Machine-learning estimates, not calculations

ML-estimated HSE run on 4H-CSi, substitutional B on the C site complexed with substitutional Mg on the Si site (remark: shallow levels aren't counted) finished: charge-state transition level (-/0) referenced to the VBM = 0.86 eV
estimated HSE run on α-Ge, substitutional C atom complexed with a substitutional Pd atom (remark: shallow levels aren't counted) finished: charge-state transition level (-/0) referenced to the VBM = 0.47 eV
ML-predicted HSE run on rutile SnO2 (P42/mnm), Si on Sn's site next to Ta on Sn's site (remark: shallow levels aren't counted) finished: charge-state transition level (+/2+) referenced to the VBM = 0.21 eV
ML-HSE run on monoclinic O2Zr (#14), substitutional Lu on the Zr site complexed with substitutional Mo on the Zr site (remark: shallow levels aren't counted) finished: charge-state transition level (2-/-) referenced to the VBM = 4.72 eV
estimated HSE run on cubic In2O3, K interstitial complexed with a vanadium interstitial (remark: shallow levels aren't counted) finished: charge-state transition level (2+/3+) referenced to the VBM = 2.01 eV
ML-estimated HSE run on hexagonal GaN, substitutional Hf on the Ga site complexed with a Cr interstitial (remark: shallow levels aren't counted) finished: charge-state transition level (2+/3+) referenced to the VBM = 1.09 eV
surrogate HSE run on monoclinic ordered Hf0.5Zr0.5O2 (#7), substitutional Ba on the Hf site complexed with substitutional Ta on the Hf site, an ordered alloy (remark: shallow levels aren't counted) finished: charge-state transition level (+/2+) referenced to the VBM = 0.62 eV
ML-predicted HSE run on monoclinic Ga2O3, substitutional Ti on the Ga site complexed with a Ga self-interstitial (remark: shallow levels aren't counted) finished: charge-state transition level (+/3+) referenced to the VBM = 3.63 eV